According to ML-r2SCAN+rVV10, monoclinic Ca2Sb4ScTi (space group P2/m) has an estimated Eg of 0.00 eV.